Surrogate-model predictions

Calculations on a film of CuAu(101) on ZrC(001) with surrogate r2SCAN+rVV10 (remark: this method has passed no lab check, and failed one on pairs that react) yield a work of separation of 2.1 J m-2.
Calculations on tetragonal Sr₂Nb₅O₉(001)/trigonal Mg₃Sb₂(0001) with surrogate r2SCAN+rVV10 (remark: this method failed a lab check: work of separation) yield a work of separation of 1.3 J m-2.
Calculations on Pm-3m YZn(110) on P4/mmm BaNb7O9(001) with surrogate r2SCAN+rVV10 yield a work of separation of 1.8 J m-2.
With surrogate r2SCAN+rVV10, we obtain for cubic Li(100)/orthorhombic SrRuO₃(010) a work of separation of 3.3 J m-2.
Calculations on I-4 Ni3P(110) on P63/mmc Ti(10-10) with surrogate r2SCAN+rVV10 yield a work of separation of 4.3 J m-2.
With surrogate r2SCAN+rVV10, we obtain for P63/mmc Co(0001) on Pm-3m PrCd(100) a work of separation of 3.4 J m-2.
Calculations on cubic InTe(111)/tetragonal Ga₂AsP(100) [zincblende (110)] with surrogate r2SCAN+rVV10 (remark: this method failed a lab check: work of separation) yield a work of separation of 0.7 J m-2.
Calculations on cubic FeRh(100)/cubic LaAlO₃(110) with surrogate r2SCAN+rVV10 (remark: this method failed a lab check: work of separation) yield a work of separation of 2 J m-2.
With surrogate r2SCAN+rVV10, we obtain for cubic K₂Te(111)/orthorhombic BiTaO₄(010) a work of separation of 0.9 J m-2.
With surrogate r2SCAN+rVV10, we obtain for orthorhombic Ag₃PS₄(100)/orthorhombic CaBr₂(100) a work of separation of 0.5 J m-2.
Calculations on cubic SrTe(100)/cubic RbI(100) with surrogate r2SCAN+rVV10 yield a work of separation of 0.2 J m-2.
With surrogate r2SCAN+rVV10, we obtain for tetragonal Nb₃B₂(110)/cubic LaNi₂(111) a work of separation of 3.4 J m-2.
With surrogate r2SCAN+rVV10, we obtain for a film of NiAl(110) on ZnF₂(100) (remark: this method has passed no lab check, and failed one on pairs that react) a work of separation of 0.8 J m-2.
With surrogate r2SCAN+rVV10, we obtain for tetragonal HgCdTe₂(001) [zincblende (100)]/hexagonal InGaO₃(101̄2) a work of separation of 0.5 J m-2.
Calculations on tetragonal MoB(001)/cubic CsH(110) with surrogate r2SCAN+rVV10 (remark: this method failed a lab check: work of separation) yield a work of separation of 0.9 J m-2.
Calculations on orthorhombic BaPd(010)/TiSi₂(010) (Cmcm) with surrogate r2SCAN+rVV10 yield a work of separation of 1.5 J m-2.
Calculations on a film of K(110) on C49-type TiSi₂(111) with surrogate r2SCAN+rVV10 (remark: this method has passed no lab check, and failed one on pairs that react) yield a work of separation of 1 J m-2.
Calculations on Immm Nb3B4(001) on R3m MoS2(0001) with surrogate r2SCAN+rVV10 (remark: this method failed a lab check: work of separation) yield a work of separation of 1.6 J m-2.
Calculations on Fm-3m PrN(100) on P4/nmm LaOBr(001) with surrogate r2SCAN+rVV10 yield a work of separation of 0.3 J m-2.
Calculations on Cmcm HfGe2(010) on Pnma GeSe(001) with surrogate r2SCAN+rVV10 (remark: this method failed a lab check: work of separation) yield a work of separation of 1.5 J m-2.
Calculations on Pb(111) on Al-ended V2AlC(0001) (211 MAX structure) with surrogate r2SCAN+rVV10 (remark: this method has passed no lab check, and failed one on pairs that react) yield a work of separation of 1.4 J m-2.
With surrogate r2SCAN+rVV10, we obtain for Pnma BiF3(101) on Fm-3m PbS(111) a work of separation of 0.4 J m-2.
Calculations on hexagonal La(0001)/tetragonal FePt(101) with surrogate r2SCAN+rVV10 yield a work of separation of 3.4 J m-2.
With surrogate r2SCAN+rVV10, we obtain for rhombohedral NaYS₂(101̄4)/tetragonal CaHCl(001) a work of separation of 0.6 J m-2.